# A fitted model's guesses for real and hypothetical materials (not first-principles results)

We ran ML-HSE06 on interstitial H in GaSe2 (P1) (remark: further charges may be stable) and found that its transition level above valence band (+1/0) is 0.8 eV.

When O on S's site in P2S7 (P21/c) is calculated with ML-HSE06 (remark: further charges may be stable), the transition level above valence band (+1/0) is 0.1 eV.

When a Sc antisite on the Mg site in Sc₂MgO₄ (P4₁22, No. 91) is calculated with ML-HSE06 (remark: further charges may be stable), the transition level above valence band (+1/0) is 5.5 eV.

We ran ML-r2SCAN+rVV10 with HSE06 band edges on La at the Sr position in Pb₁₂Y₂SrRa₃Se₁₉ (P-1, No. 2) (remark: further charges may be stable) and found that its transition level above valence band (+1/0) is 1.6 eV.

When O vacancy in LaNbO4 (I41/a) is calculated with ML-DD-RSH-CAM (remark: further charges may be stable), the transition level above valence band (+1/0) is 4.9 eV.

We ran ML-HSE06 on F at the S position in CaSO₄ (calcium sulphate) (Cm, No. 8) (remark: further charges may be stable) and found that its transition level above valence band (+1/0) is 2.3 eV.

We ran ML-r2SCAN with HSE06 band edges on a Se antisite on the Zn site in Zn₂SeS (Cm, No. 8) (remark: further charges may be stable) and found that its transition level above valence band (+1/0) is 0.7 eV.

When Sr at the Ag position in Al₂Ag₂TeSe₃ (C2, No. 5) is calculated with ML-r2SCAN+rVV10 with HSE06 band edges (remark: further charges may be stable), the transition level above valence band (+1/0) is 2.2 eV.